Surrogate-model predictions

P63/mmc TiSe(10-10) on I4/m Nb4N5(001) by surrogate r2SCAN+rVV10 => work of separation 1.09 J/m²
P21/m ZrSe3(001) on Fm-3m CsF(100) by surrogate r2SCAN+rVV10 => work of separation 0.24 J/m²
Cu(111)/Sr$_{2}$Ge(100) interface by surrogate r2SCAN+rVV10 (remark: this method failed a lab check: work of separation) => work of separation 1.27 J/m²
Pm-3n V3Ge(111) on P-62m Pd2Si(0001) by surrogate r2SCAN+rVV10 => work of separation 4.65 J/m²
InSb(110)/BeF$_{2}$(01$\bar{1}$1) interface by surrogate r2SCAN+rVV10 => work of separation 0.53 J/m²
HfRu(110)/Fe$_{3}$Al(100) interface by surrogate r2SCAN+rVV10 => work of separation 3.68 J/m²
PtCoO$_{2}$(01$\bar{1}$2)/IrO$_{2}$(100) interface by surrogate r2SCAN+rVV10 => work of separation 2.15 J/m²
R-3m HgIn(11-20) on R-3m TlSbTe2(0001) by surrogate r2SCAN+rVV10 (remark: this method failed a lab check: work of separation) => work of separation 0.57 J/m²
bcc W(110)/Na$_{3}$AgO$_{2}$(011) interface by surrogate r2SCAN+rVV10 (remark: this method failed a lab check: work of separation) => work of separation 1.62 J/m²
RuB$_{2}$(110)/Pt(110) interface by surrogate r2SCAN+rVV10 => work of separation 4.61 J/m²
Pm-3m YbIn(110) on I4/mmm WSi2(101) by surrogate r2SCAN+rVV10 => work of separation 2.39 J/m²
Pnma HfSi(110) on P-3m1 Sc2C(01-11) by surrogate r2SCAN+rVV10 => work of separation 2.46 J/m²